Surrogate-model predictions for real and hypothetical materials (not calculations):

[ML-r²SCAN] LiSScSe [R3m]: electronic permittivity by r2SCAN = 6.66
[ML-r²SCAN and r²SCAN+rVV10] MgRb2Se4Sn [I-42m]: electronic permittivity = 4.65
[ML-HSE06] O5Pb2S [C2/m]: electronic permittivity = 3.61
[ML-HSE06] KLiO4S [Pnma]: electronic permittivity = 2.20
[ML-HSE06] N8Re2Zn5 [I-4m2]: electronic permittivity = 6.22
[ML-r²SCAN] As6Ge4In4Si5Zn [P21]: electronic permittivity by r2SCAN = 13.3
[ML-r²SCAN and PBEsol] La2GeS5 [P1]: electronic permittivity = 7.58
[ML-r²SCAN] CaGe2P4Sr [I-4]: electronic permittivity = 9.3
[ML-r²SCAN] BiO6TeV [P21212]: electronic permittivity by r2SCAN = 5.29
[ML-r²SCAN and r²SCAN+rVV10] Ag2WS4 [I-42m]: electronic permittivity = 5.87
[ML-r²SCAN+U and HSE06] Ca2La2CdTe2O12 [R-3]: electronic permittivity = 3.72
[ML-r²SCAN] Se4SnTb2 [P2/m]: electronic permittivity by r2SCAN = 8.4
[ML-r²SCAN] Al32Ge15S16Si [P-4]: electronic permittivity by r2SCAN = 8.5
[ML-r²SCAN+U and HSE06] CoLu2O14S2Te2 [P-1]: electronic permittivity = 3.12
[ML-r²SCAN] BCl2KO3Zn2 [R32]: electronic permittivity = 2.36
[ML-r²SCAN] KNbO3 [C2/m]: electronic permittivity by r2SCAN = 3.62
[ML-HSE06] Mo31O48Sb [R3]: electronic permittivity = 6.39
[ML-r²SCAN] BaCe2FeS5 [I4/mcm]: electronic permittivity by r2SCAN = 8.2
[ML-r²SCAN] GdKNiO3 [P-31m]: electronic permittivity = 3.96
[ML-HSE06] Ge2Li2O3 [I213]: electronic permittivity = 4.80
[ML-r²SCAN] CsGe4Se8Si2Tl3 [P-1]: electronic permittivity by r2SCAN = 7.69
[ML-HSE06] CaAgZnF6 [P42nm]: electronic permittivity = 2.55
[ML-r²SCAN] As7Ca3Cd4CeLiMg [R3m]: electronic permittivity by r2SCAN = 12.2
[ML-HSE06] BaIn2O4 [Fd-3m]: electronic permittivity = 3.69